orthorhombic InSbS3(001)/cubic InSb(111)A heterointerface by ML-r2SCAN+rVV10 with HSE06 band edges -> valence offset (film less substrate) -1.9 eV
rhombohedral GaBO3(10-11)/cubic SrTe(100) heterointerface by ML-r2SCAN+rVV10 with HSE06 band edges -> valence offset (film less substrate) -3.8 eV